Predictions of a model fitted to DFT for possibly hypothetical materials (not first-principles results)

With ML-r²SCAN+rVV10, we obtain for Ba₂As (barium arsenide) (I4/mmm, no. 139) a widest phonon gap of 1 cm-1.

Calculations on La2Al3Cu3Ag2 (Pmm2) with ML-r2SCAN yield a Young's modulus of 83 GPa.

Calculations on Ba₂Lu₅Si₂Ge₆ (I4/m, no. 87) with ML-r2SCAN yield a mean sound speed of 2.49 km/s.

Calculations on rhombohedral NaLuS₂(0001)/tetragonal Ga₂AsP(100) [zincblende (110)] with ML-r²SCAN+rVV10 yield an interface dipole of -1.19 eV.

Calculations on the Ir-Cu-Au compound IrCuAu₃ (C2/c, no. 15) with ML-r2SCAN yield a formation energy with spin-orbit coupling of 0.10 eV/atom.

With ML-r²SCAN+U, we obtain for Pd₃IrO₅ (palladium iridium oxide) (Cmcm, no. 63) a size of the spin polarisation at Fermi level of 3.1 %.

Calculations on Ca₄In₂Sn₂Se₈S (Imm2, no. 44) with ML-r²SCAN+rVV10 and r²SCAN yield a largest harvesting figure of 1.40 GPa.

Calculations on the Sc-Ru-Rh compound Sc₄Ru₃Rh (I422, no. 97) with ML-r2SCAN yield an elastic constant (C11) of 254 GPa.